Estimates, from a fitted model

# ML-estimated band gap [eV]; ML-estimated volume per atom [Å³ per atom]; ML-estimated bulk modulus [GPa]; ML-estimated thermal conductivity [W/mK]
Na3Al0.4Ga0.6P2 1.75 22.3 34 1.75
Gd4Na2S2Cl9 4.21 24.3 41 1.11
Lu2MgO4 5.71 12.90 140 4.52
P63mc GaN0.89As0.11 2.38 12.42 170 25.7
Na0.67K0.33AsSe2 1.94 27.3 18 0.89
Ho2Se3 2.01 27.1 60 1.98
KNaO 3.37 17.13 40 2.67
CuBiS0.95Se0.05Cl2 1.28 22.0 43 0.78